ML estimates for possibly hypothetical materials (not first-principles results):

With ML-r2SCAN+rVV10, we obtain for Pt3Sn(111) on a TaN-terminated Ta2N(11−21) substrate (remark: this method failed a lab check) an ideal work of separation of 3.99 J/m².